Estimates from a network trained on simulations.

| Compound | Theory | Remark | Valence band offset of β-Al0.5In0.5GaO3 with respect to β-AlIn0.25Ga0.75O3 [eV] |
|---|---|---|---|
| β-Al0.5In0.5GaO3–β-AlIn0.25Ga0.75O3 heterointerface, strained to β-AlIn0.25Ga0.75O3 (010) | an ML model of a dielectric-dependent hybrid+SOC | this method failed a lab check | 0.3 |